Learned estimates of DFT results for real and hypothetical materials

Mo(110) bonded to VB(111); ML-r2SCAN+rVV10 (remark: this method failed a lab check); work of separation 5.39 J m⁻²
CuPd(110) bonded to Nb₂O₅(100); ML-r2SCAN+rVV10 (remark: this method failed a lab check); work of separation 1.05 J m⁻²